# Approximate values from a learned model for materials that may not exist

Be1 Hg2 Mg3 S8 Zn2 (space group No. 121), Pm substitutional on Zn
functional: ML-DD-RSH-CAM
remark: further charges may be stable; 4f levels left out
(+1/0) level relative to the valence band maximum: 3.41 eV

ordered Hf0.25Zr0.75O2 (space group No. 1), F substitutional on O
functional: ML-r2SCAN with HSE06 band edges
remark: further charges may be stable
(+1/0) level relative to the valence band maximum: 5.00 eV

Na3 Nb1 Te4 (space group No. 215), B substitutional on Nb
functional: ML-r2SCAN+rVV10 with HSE06 band edges
remark: further charges may be stable
(+1/0) level relative to the valence band maximum: 0.38 eV

ZnInPS (space group R3m), P vacancy
functional: ML-r2SCAN with HSE06 band edges
remark: further charges may be stable
(+1/0) level relative to the valence band maximum: 1.01 eV

Y2O3 (yttrium(III) oxide) (space group No. 62), I substitutional on O
functional: ML-HSE06
remark: further charges may be stable
(+1/0) level relative to the valence band maximum: 4.12 eV

As1 Ga1 Mg1 S1 (space group No. 15), vacant As site
functional: ML-DD-RSH-CAM
remark: further charges may be stable
(+1/0) level relative to the valence band maximum: 1.22 eV

ordered CdTe0.75Se0.25 (space group No. 160), N substitutional on Se
functional: ML-HSE06
remark: further charges may be stable
(+1/0) level relative to the valence band maximum: 0.01 eV

SbO2(OH) (space group Fdd2), H on Sb's site
functional: ML-r2SCAN with HSE06 band edges
remark: further charges may be stable
(+1/0) level relative to the valence band maximum: 1.41 eV

Pa3 Rh3 Sn4 (space group No. 220), Te substitutional on Sn
functional: ML-DD-RSH-CAM
remark: further charges may be stable
(+1/0) level relative to the valence band maximum: 0.53 eV

Rb2 Se2 (space group No. 189), I substitutional on Se
functional: ML-HSE06
remark: further charges may be stable
(+1/0) level relative to the valence band maximum: 0.60 eV

Ca3 Se4 Sn1 (space group No. 13), antisite Sn on the Ca sublattice
functional: ML-HSE06
remark: further charges may be stable
(+1/0) level relative to the valence band maximum: 0.47 eV

Lu8 O17 Pb3 (space group No. 60), Bi substitutional on Pb
functional: ML-HSE06
remark: further charges may be stable
(+1/0) level relative to the valence band maximum: 2.28 eV

ordered MoSe0.5S1.5 (space group No. 156), H interstitial defect
functional: ML-HSE06
remark: further charges may be stable
(+1/0) level relative to the valence band maximum: 1.03 eV

Y3Ga5O12 (yttrium gallium garnet) (space group No. 230), Zr substitutional on Y
functional: ML-r2SCAN with HSE06 band edges
remark: further charges may be stable
(+1/0) level relative to the valence band maximum: 4.59 eV

cubic magnesium peroxide, F substitutional on O
functional: ML-HSE06
remark: further charges may be stable
(+1/0) level relative to the valence band maximum: 1.24 eV

CaV4O11 (space group Cmcm), interstitial Ca
functional: ML-HSE06
remark: further charges may be stable
(+1/0) level relative to the valence band maximum: 3.35 eV